A fitted model's guesses (not calculations):

Formula & Space group & Theory & Electron Fröhlich parameter αe \\
\hline
PtZnAg2O4 & Pc & ML-DFT (r2SCAN) & 0.7 \\
Ga3Y2K3TeO8 & Cm & ML-DFT (r2SCAN) & 2.2 \\
HfGe2N4 & P2/m & ML-DFT (r2SCAN) & 1.1 \\
BSCl & P321 & ML-DFT (r2SCAN) & 0.8 \\